Surrogate-model predictions

When monoclinic Pd7Se2 (001)/cubic YMg (100) is calculated with ML-estimated r2SCAN+rVV10, the ideal work of separation (W_sep) is 4.8 J/m². We ran ML-estimated r2SCAN+rVV10 on Fm-3m KCl(100) on Fd-3m ZnRh2O4(100) and found that its ideal work of separation (W_sep) is 1 J/m². When tetragonal WSi2 (110)/tetragonal V3B2 (110) is calculated with ML-estimated r2SCAN+rVV10, the ideal work of separation (W_sep) is 5 J/m². When Fd-3m YRh2(111) on P63/mmc Be(10-10) is calculated with ML-estimated r2SCAN+rVV10, the ideal work of separation (W_sep) is 3.3 J/m². We ran ML-estimated r2SCAN+rVV10 on R-3m NaInS2(10-14) on Pnma SrCaSi(001) and found that its ideal work of separation (W_sep) is 1.1 J/m². We ran ML-estimated r2SCAN+rVV10 on hexagonal Co (10-11)/hexagonal WB2 (0001) and found that its ideal work of separation (W_sep) is 5.3 J/m². We ran ML-estimated r2SCAN+rVV10 on hexagonal TiB2 (10-12)/cubic CuI (110) (remark: this method failed a lab check: work of separation) and found that its ideal work of separation (W_sep) is 1.7 J/m². We ran ML-estimated r2SCAN+rVV10 on cubic SrN2O6 (100)/tetragonal Ba4Sb2O (001) and found that its ideal work of separation (W_sep) is 0.4 J/m². When cubic Ge (110)/tetragonal LaCuOS (102) is calculated with ML-estimated r2SCAN+rVV10, the ideal work of separation (W_sep) is 1.1 J/m². When P-6m2 NbN(10-12) on Pnma PrScO3(101) is calculated with ML-estimated r2SCAN+rVV10 (remark: this method failed a lab check: work of separation), the ideal work of separation (W_sep) is 2.8 J/m². When hexagonal TaSi2 (0001)/rhombohedral CaSnO3 (0001) is calculated with ML-estimated r2SCAN+rVV10 (remark: this method failed a lab check: work of separation), the ideal work of separation (W_sep) is 0.8 J/m². We ran ML-estimated r2SCAN+rVV10 on orthorhombic NiSi (001)/cubic V3Si (100) and found that its ideal work of separation (W_sep) is 3.9 J/m². When cubic Al (110)/cubic LiZnN (100) is calculated with ML-estimated r2SCAN+rVV10 (remark: this method failed a lab check: work of separation), the ideal work of separation (W_sep) is 1.8 J/m². We ran ML-estimated r2SCAN+rVV10 on monoclinic NbTe2 (20-1)/trigonal Co2AlSi2 (01-11) and found that its ideal work of separation (W_sep) is 0.8 J/m². When cubic YH2 (111)/cubic Yb (111) is calculated with ML-estimated r2SCAN+rVV10, the ideal work of separation (W_sep) is 1.6 J/m². When orthorhombic NiB (010)/orthorhombic Fe3Al2Si4 (001) is calculated with ML-estimated r2SCAN+rVV10, the ideal work of separation (W_sep) is 3.7 J/m². We ran ML-estimated r2SCAN+rVV10 on hexagonal WS2 (0001)/tetragonal CdAs2 (110) and found that its ideal work of separation (W_sep) is 0.5 J/m². We ran ML-estimated r2SCAN+rVV10 on hexagonal AlN (11-20)/tetragonal MnF2 (100) and found that its ideal work of separation (W_sep) is 1.8 J/m². When tetragonal TiGa3 (001)/tetragonal Ba3TiS5 (001) is calculated with ML-estimated r2SCAN+rVV10 (remark: this method failed a lab check: work of separation), the ideal work of separation (W_sep) is 1 J/m². When hexagonal Pt2Ge (10-11)/cubic Ir2P (110) is calculated with ML-estimated r2SCAN+rVV10, the ideal work of separation (W_sep) is 3.2 J/m². We ran ML-estimated r2SCAN+rVV10 on cubic Rh (111)/rhombohedral Bi (01-15) and found that its ideal work of separation (W_sep) is 2.1 J/m². We ran ML-estimated r2SCAN+rVV10 on trigonal CdAs2O6 (10-10)/tetragonal TeO2 (100) and found that its ideal work of separation (W_sep) is 0.5 J/m². We ran ML-estimated r2SCAN+rVV10 on rhombohedral Sr3V2O8 (01-12)/tetragonal Sr2TiO4 (001) and found that its ideal work of separation (W_sep) is 0.8 J/m². We ran ML-estimated r2SCAN+rVV10 on tetragonal CuAu (001)/hexagonal PtSn (10-11) and found that its ideal work of separation (W_sep) is 3.1 J/m².